All results below come from a machine-learned surrogate that estimates what the named method would give; none is a calculation or measurement. Some random noise has been added.

For the Co interstitial held at the dopant-decorated vacancy AsV in Si (remark: all defects neutral), ML-estimated HSE06 gives the interstitial trapping energy as about 4.16 eV.
Property: neutral complex binding energy; system: a defect pair in zinc-blende AlAs with the Al monovacancy next to Pd substituting for Al; ML-estimated HSE06 value: 0.40 eV.
Note on an interstitial Pt atom at an interface site in the GdSi2 (ThSi2 type)/Si(110) stack (remark: an idealized interface): segregation energy (energy change on moving the dopant from inside the semiconductor to its most stable interface site) with ML-estimated r2SCAN is -3.4 eV.
If you need the binding energy for Ge on the Ga sublattice and Sb on the P sublattice side by side in zinc-blende GaP (remark: all defects neutral), ML-estimated HSE06 gives 0.3 eV.
